Values estimated by a neural network for materials that may not exist:

[ML-r2SCAN+rVV10 with HSE06 band edges] C2/m Ni3Sn4(100) on R-3m TlBiTe2(0001) (remark: this method failed a lab check): barrier height ΦBn = -0.4 eV
[ML-r2SCAN+rVV10 with HSE06 band edges] BaSrTi2O6 (110) [I4mm] [perovskite (100)] with a Cu (110) [Fm-3m] overlayer (remark: this method failed a lab check): barrier height ΦBn = 0.2 eV
[ML-r2SCAN+rVV10 with HSE06 band edges] OsAl2 (001) [I4/mmm] with a Na (100) [Im-3m] overlayer (remark: this method failed a lab check): barrier height ΦBn = 0.4 eV
[ML-r2SCAN+rVV10 with HSE06 band edges] SrZrO3 (001) [Pnma] with a Ni3Se2 (01-12) [R32] overlayer, lattice match 2 (remark: this method failed a lab check): barrier height ΦBn = 2.1 eV
[ML-r2SCAN+rVV10 with HSE06 band edges] P4/mmm TiAlN2(001) [rock salt (100)] on P63mc InN(10-10) (remark: this method failed a lab check): barrier height ΦBn = -0.8 eV
[ML-r2SCAN+rVV10 with HSE06 band edges] Im-3m Na(100) on Fd-3m MgAl2O4(100) (remark: this method failed a lab check): barrier height ΦBn = 2.3 eV
[ML-r2SCAN+rVV10 with HSE06 band edges] SrZrO3 (110) [Pm-3m] with a Hf (10-11) [P6_3/mmc] overlayer (remark: this method failed a lab check): barrier height ΦBn = 0.4 eV
[ML-r2SCAN+rVV10 with HSE06 band edges] I41/amd Mo2N(001) on R-3m ScAlCO(01-12) (remark: this method failed a lab check): barrier height ΦBn = 0.6 eV
[ML-r2SCAN+rVV10 with HSE06 band edges] LaOS (111) [Cmce] with an Au (111) [Fm-3m] overlayer (remark: this method failed a lab check): barrier height ΦBn = 2.0 eV
[ML-r2SCAN+rVV10 with HSE06 band edges] I4/mcm Ir3Si(001) on Fddd Ag2SeO4(011) (remark: this method failed a lab check): barrier height ΦBn = 0.3 eV
[ML-r2SCAN+rVV10 with HSE06 band edges] I41md TaP(001) on Fd-3m C(111) (remark: this method failed a lab check): barrier height ΦBn = 4.3 eV
[ML-r2SCAN+rVV10 with HSE06 band edges] P63/mmc Tb(10-10) on Pm-3m SrTiO3(100) (remark: this method failed a lab check; 4f levels left out): barrier height ΦBn = 0.1 eV
[ML-r2SCAN+rVV10 with HSE06 band edges] Fm-3m Cu(100) on Fd-3m Y2Ti2O7(100) (remark: this method failed a lab check): barrier height ΦBn = 1.1 eV
[ML-r2SCAN+rVV10 with HSE06 band edges] C (111) [Fd-3m] with a HfMo2 (100) [Fd-3m] overlayer, lattice match 4 (remark: this method failed a lab check): barrier height ΦBn = 4.1 eV
[ML-r2SCAN+rVV10 with HSE06 band edges] La2O2Te (103) [I4/mmm] with a WB (001) [I4_1/amd] overlayer (remark: this method failed a lab check): barrier height ΦBn = 1.6 eV
[ML-r2SCAN+rVV10 with HSE06 band edges] BaSiO3 (001) [P2_12_12_1] with a Hf (0001) [P6_3/mmc] overlayer (remark: this method failed a lab check): barrier height ΦBn = 1.0 eV